compound  space group  case  theory  lattice thermal conductivity (c) [W/(m K)]
Al6F19  P1, no. 1  temp. 300 K  ML-r2SCAN+rVV10  4.2